These calculated values have been blurred a little, so none is exact.

If you need the change in electron Schottky barrier height for S-doped a-Ti0.33(Si,Ge)0.67/Si0.5Ge0.5 contact sample 4 (dopant on Si site 1, plane 3, coordination: 3 Ge + 1 Si), approximate r2SCAN (VASP, relaxed, k points: 4) gives -0.69 eV.
The entry for a Σ11(113) grain boundary in rhodium with phosphorus occupying interstitial position 1 records the approximate HSE06 (Ansatz, on a learned potential's structure, coarse mesh) segregation energy per defect as about -1.05 eV.
Entry for B for Si in plane 3 (site 2, with 4 Si as neighbours) at a contact of amorphous Ti0.50Si0.50 on Si, sample 22: approximate r2SCAN (VASP, relaxed) change in electron Schottky barrier height = 0.6 eV.
If approximate HSE is used for vacancy-mediated Ga diffusion on the Y sublattice in rhombohedral YOF (R-3m, q = -3), the resulting (0 0 1) in-plane migration barrier is about 3.12 eV.
The value we adopt for the approximate r2SCAN+rVV10 work per unit area to rigidly separate the interface of monolayer ZrS2 on Pt(111) is 1.09 J/m².
As for interstitial Cl at the Ge/Si(001) interface (0.84×10¹⁴ cm⁻²) (remark: another sort of site lies lower), the interfacial segregation energy (Ge bulk reference) with approximate r²SCAN comes out at about -0.23 eV.
For Mg incorporated on Al or Ga sites at the AlN/GaN(0001) heterojunction interface (2.85×10¹⁴ cm⁻²), the approximate HSE segregation energy from bulk AlN is about -0.20 eV.
The approximate HSE functional places the binding energy of the complex (neutral pair from neutral constituents, positive = bound) for a Be dopant on a Si site next to a B dopant on a Si site in 4H-SiC at about 0.79 eV.
With approximate HSE, the transition level ε(0/+1) measured from the VBM for B on N's site next to Mg on B's site in h-BN (P63/mmc) is about 2.68 eV.
Checked the approximate r²SCAN metastable transition level ε(-1/0) measured from the VBM for a Si dopant on a Hf site next to a Si dopant on a Hf site in monoclinic HfO2 and got about 4.23 eV.
When R-3 CaSnO3(01-12) on P-1 Nb2Se9(010) is treated with approximate r2SCAN+rVV10 with HSE06 band edges, the VBM of the film relative to the substrate is -2.23 eV.
For interstitial H next to a N dopant on an O site in alpha-quartz SiO2, we find the approximate r²SCAN binding energy of the complex (N_O′ + H_i• → (N_O-H_i)×, positive = bound) to be about 3.38 eV.
At the approximate r²SCAN level, the transition level ε(-1/0) measured from the VBM for the Si vacancy next to an Al dopant on a Si site in 4H-SiC (P63mc) (remark: Al_Si–v_Si(0) can rearrange into a lower defect; Al_Si–v_Si(-1) can rearrange into a lower defect; Al_Si–v_Si can rearrange into a lower defect) is 0.52 eV.
In approximate r²SCAN, the transition level ε(-1/+1) measured from the VBM associated with the Te vacancy next to a P dopant on a Te site in zinc-blende ZnTe (remark: the host may rearrange around P_Te–v_Te(-1); P_Te–v_Te can rearrange into a lower defect) is about 1.2 eV.
